Au(001) on a LaInO3(100) substrate; ML-r²SCAN+rVV10 with HSE06 band edges; φ_Bn: 2.03 eV
Pt3Sn(111) on a PbO(001) substrate; ML-r²SCAN+rVV10 with HSE06 band edges; φ_Bn: 0.88 eV
Co(0001) on SnO2-ended BaSnO3(001) (cubic perovskite structure); ML-r²SCAN+rVV10 with HSE06 band edges; φ_Bn: -0.12 eV
Tl(0001) on a ZnTiO3(10−14) substrate; ML-r²SCAN+rVV10 with HSE06 band edges; φ_Bn: 0.88 eV